# ML estimates for real and hypothetical materials (not simulated directly)

formula, symmetry, functional, Debye temperature [K]
Se20H10F2N2O2, "P-1, no. 2", ML-r2SCAN+rVV10, 166
Hf5NbCr3In2C7, "P3m1, no. 156", ML-r²SCAN, 487
La17Al4Ge9N33, "F-43m, no. 216", ML-r²SCAN, 419
Ca3V8Ge3B4, Imm2, ML-r²SCAN, 509
Mg3IrPd2Sn3, "P-62m, no. 189", ML-r²SCAN, 239
Na3Mg4SbAs2O10, "Pmmm, no. 47", ML-r²SCAN, 542
K3Al2CuAg2Te6, "P-1, no. 2", ML-r2SCAN+rVV10, 166
Au4PdPt2Ag, R-3m, ML-r²SCAN, 189
Sc2Ti3Au, Cmcm, ML-r²SCAN, 331
La6CuZn, "I4/mmm, no. 139", ML-r²SCAN, 180
TiNbAs2, "P4/mmm, no. 123", ML-r²SCAN, 416
Ca2InVO6, "P2_1/c, no. 14", ML-r²SCAN, 603
Zr6Te8Ir3O4, "Aea2, no. 41", ML-r2SCAN+U, 258
Ca3Sb2, "C2/m, no. 12", ML-r2SCAN+rVV10, 221
LaCd2In6Ag2Rh, "P-3m1, no. 164", ML-r²SCAN, 194
SrCu3O4, Pm-3n, ML-r²SCAN, 505
Ga2(PO4)3, C222, ML-r2SCAN+U, 413
Fe3Ir2Pt2, "C2/m, no. 12", ML-r²SCAN, 336
RbAlH2AsO4F3, "C2/c, no. 15", ML-r²SCAN, 331
Mg3MnGa4Si3, "P6/mmm, no. 191", ML-r²SCAN, 393
BiAl2VO8, "Cmmm, no. 65", ML-r²SCAN, 677
Sr2Cu(WO3)3, "P-1, no. 2", ML-r²SCAN, 350
SrNiCr2O8, "R-3, no. 148", ML-r²SCAN, 412
Cs2LiAlI6, "R-3m, no. 166", ML-r²SCAN, 129
Ba6Rh5Ag, "Immm, no. 71", ML-r²SCAN, 157
Ba9Be5, R32, ML-r²SCAN, 126
Zn2Si, Pnma, ML-r²SCAN, 289
La4SnTe3, "I4/mmm, no. 139", ML-r2SCAN+rVV10, 224
CaLa4HfGa6Au6, "P6/mmm, no. 191", ML-r²SCAN, 219
Mg2Ni3Ag16PdPt2, "Cmm2, no. 35", ML-r²SCAN, 254
RbSm3F10, "Fm-3m, no. 225", ML-r²SCAN, 359
InFe2O3, Cmcm, ML-r²SCAN, 344